Neural-network predictions (not first-principles results)

| Compound | Space group | System | Method | E_surf [J/m^2] |
|---|---|---|---|---|
| (0001)-oriented BaGeWO6 surface | P312 | - | ML-r2SCAN | 0.7 |
| Mg3Ir3Cr | Cmmm | (010) surface | ML-r2SCAN | 1.3 |